Surrogate-model predictions for known or invented materials

When non-crystalline Si0.83Sc0.17O1.915 is calculated with ML-r2SCAN meta-GGA (remark: a learned potential made the glass), the formation energy is -3.02 eV per atom.
When K at the Ba position in orthorhombic MgBa2As2 (space group Cmc21) is calculated with ML-HSE06 hybrid DFT (remark: further charges may be stable), the (0/1-) defect level above the top of the valence band is 0.02 eV.
When C14H10O4Sn (space group P-1) is calculated with ML-HSE06 hybrid DFT, the predicted bandgap is 3.42 eV.
When the (001) surface of Mg2Cd2TeS3 (space group P-1) (from the bulk band edges) is calculated with ML-HSE06 hybrid DFT, the IP is 6.47 eV.
When the (201) face of monoclinic Zr3Pt2O10 (space group C2/m) is calculated with ML-r2SCAN meta-GGA, the surface energy γ is 1.26 J/m^2.
When Y as a dilute alloying solute in bcc chromium is calculated with ML-r2SCAN meta-GGA, the enthalpy of solution from the pure element is 3.23 eV.
When P42/mnm MgF2(110) on Fd-3m Ge(111) is calculated with ML-r2SCAN+rVV10 with HSE06 band edges, the valence band step from Ge to MgF2 is -6.63 eV.
When the (11-21) surface of Hf2ZrO3 (space group P-62m) is calculated with an ML model of the study of adsorption in HSE06 (starting from r2SCAN's structures), the HSE06-calculated oxygen adsorption energy ΔE_O is -2.95 eV.
We ran an ML model of the study of a defect (r2SCAN, against HSE06's band edges) on a H interstitial in rankinite (tricalcium disilicate) (remark: further charges may be stable) and found that its formation energy of the defect with the Fermi level at mid-gap, under growth conditions that favour it is 1.16 eV.
When ZnO(10-10) with a NiAl(110) overlayer is calculated with ML-r2SCAN+rVV10 (remark: this method failed a lab check), the interface separation energy is 1.76 J/m^2.
We ran ML-r2SCAN+rVV10 on amorphous Ti50Zr30Nb20 oxide (remark: a learned potential made the glass) and found that its density (d) is 4.61 g cm⁻³.
We ran ML-r2SCAN meta-GGA on the (001) face of tetragonal ZnCu4Y2Ge3 (space group P-4m2) and found that its r2SCAN-calculated oxygen adsorption energy ΔE_O is -1.76 eV.
We ran ML-r2SCAN+rVV10 with HSE06 band edges on rock-salt NbN(100) deposited on rhombohedral Al2O3(0001) (remark: this method failed a lab check) and found that its φ_Bn is 3.84 eV.
We ran ML-HSE06 hybrid DFT on monoclinic Al2CoS4 (space group P21) and found that its high-frequency dielectric constant is 4.82.
When amorphous Nb59Si32Ta9 oxide is calculated with ML-r2SCAN with HSE06's shift (remark: a learned potential made the glass; this method failed a lab check), the predicted optical gap E_opt from Tauc extrapolation is 4.39 eV.
When Mo at the Sb position in monoclinic lithium orthoantimonate (space group P2/c) is calculated with ML-DD-RSH-CAM (remark: further charges may be stable), the (0/1-) defect level above the top of the valence band is 5.65 eV.
When triclinic LuSeO4Cl (space group P-1) is calculated with ML-HSE06 hybrid DFT, the predicted bandgap is 5.10 eV.
When trigonal AuHoSeS (space group P3m1) is calculated with ML-r2SCAN+rVV10 (remark: without LO-TO splitting), the highest Γ-point phonon frequency is 312 cm⁻¹.
We ran ML-HSE06 + spin-orbit coupling on the InP–AlSb heterointerface, coherently strained to (001)-oriented InP (remark: this method failed a lab check) and found that its valence band step from AlSb to InP is -0.90 eV.
We ran ML-r2SCAN+rVV10 on the (021) face of orthorhombic dysprosium iodide (space group Cmcm) and found that its surface energy γ is 0.17 J/m^2.
We ran ML-r2SCAN meta-GGA on the W/N-terminated diamond(110) contact and found that its interface energy is 5.07 J/m^2.
We ran ML-r2SCAN meta-GGA on monoclinic NpCuK2O5 (space group Cm) and found that its formation energy from the elements is -2.21 eV per atom.
When rhombohedral BeMg3Li3Rb2Cs2Sb5 (space group R-3m) is calculated with ML-r2SCAN and r2SCAN+rVV10, the static dielectric constant κ is 10.7.
We ran ML-r2SCAN+rVV10 with HSE06 band edges on Bi(0001) on Sc2Si2O7(110) (thortveitite structure) and found that its φ_Bn is 2.08 eV.
We ran ML-r2SCAN meta-GGA on the (11-3) face of monoclinic BiI3O9 (space group P21/c) and found that its surface energy γ is 0.36 J/m^2.
When the InSb–Hg0.5Cd0.5Te heterointerface, coherently strained to (001)-oriented Hg0.5Cd0.5Te is calculated with ML-HSE06 + spin-orbit coupling (remark: this method failed a lab check), the valence band step from Hg0.5Cd0.5Te to InSb is 0.35 eV.
We ran ML-r2SCAN+rVV10 on TlF3(101) with a LiI(100) overlayer (remark: this method failed a lab check) and found that its interface separation energy is 0.93 J/m^2.
When the Ba0.5Pb0.5TiO3–NaSbO3 heterointerface, coherently strained to (001)-oriented KTa0.5Nb0.5O3 is calculated with an ML model of a dielectric-dependent hybrid + spin-orbit coupling (remark: this method failed a lab check), the valence band step from NaSbO3 to Ba0.5Pb0.5TiO3 is 1.47 eV.
When Fm-3m ZrN(100) on Pmn21 Cu2MgSiS4(010) is calculated with ML-r2SCAN+rVV10 (remark: this method failed a lab check), the interface separation energy is 0.95 J/m^2.
We ran ML-RPBE on the (211) face of tetragonal La2BaSb2 (space group P4/mbm) and found that its DFT-RPBE adsorption energy E_ads of H is -0.77 eV.
We ran ML-r2SCAN+U on pyrite-type zinc fluoride (remark: without LO-TO splitting) and found that its highest Γ-point phonon frequency is 466 cm⁻¹.
When non-crystalline Y0.54La0.46O1.5 is calculated with ML-r2SCAN+rVV10 (remark: a learned potential made the glass), the formation energy is -3.73 eV per atom.